ML-r²SCAN predicts that Ca₂Pt₅Si₃ [Ibam] has a Drude plasma energy ħΩ_p of 3.0 eV.

ML-r2SCAN+rVV10 gives ordered TiS₁.₅Se₀.₅ [P3̄m1] an enthalpy of formation of -1.5 eV/atom.

ML-r²SCAN predicts that RhMnGe [Pnma] has a ρ(300 K) of 38 uOhm cm.

ML-r2SCAN with HSE06 band edges gives BeCu on AlGaN2(0001) (remark: this method failed a lab check) an n-type Schottky barrier height of 1.2 eV.

ML-r2SCAN+rVV10 predicts that the Ru(101̄0)–PtTe₂ monolayer interface has an unrelaxed separation energy per unit area of 2.3 J m-2.

ML-r2SCAN+rVV10 with HSE06 band edges gives the GaP(110) (F4̄3m)/CoCr₂O₄(111) (Fd3̄m) heterojunction, lattice match 2 an Ev(GaP) - Ev(CoCr₂O₄) of 1.0 eV.

ML-r²SCAN gives the a-SiO₂/a-HfO₂ heterostructure with a ternary oxide interlayer of 75 cation% Pr and 25 cation% Al (remark: a learned potential made the glass; this method failed a lab check; the HfO2 is largely crystalline) a ΔVth of -0.48 V.

ML-r2SCAN+rVV10 with HSE06 band edges predicts that the Rb₂Se(110) (Fm3̄m)/LiC(101) (Immm) heterojunction has an Ev(Rb₂Se) - Ev(LiC) of 2.1 eV.

ML-r²SCAN predicts that CsTlHfF6 [P312] has an electron effective mass of 1.0 m_e.

ML-r2SCAN with HSE06 band edges gives antisite Al on the S sublattice in AgAlS₂ (silver aluminium sulfide) [I4̄2d] (remark: further charges may be stable) a (0/-1) CTL above the VBM of 2.4 eV.

ML-HSE predicts that substitutional Sr on the Ag site in AgCu₂PS₄ [Pmn2₁] (remark: further charges may be stable) has a (0/-1) CTL above the VBM of 2.1 eV.

ML-r2SCAN+rVV10 gives BaCeAsSb [F4̄3m] a rigidity modulus of 25 GPa.

ML-r2SCAN+rVV10 predicts that NdW₆S₈ [R3̄] (remark: 4f levels left out) has a predicted bandgap of 0.0 eV.

ML-GGA-PBEsol gives Sc₃Si₅ [P6̄2m] an enthalpy of formation of -0.7 eV/atom.

ML-r2SCAN+rVV10 gives CdH₁₇C₂₄Se₄N₈ [C2] an incompressibility of 14 GPa.

ML-r²SCAN predicts that Os₅As₄S₆ [P2₁/c] (temperature: 300) has an average lattice thermal conductivity κL at 300 K without isotope scattering (Boltzmann transport equation, r2SCAN) of 23 W/m-K.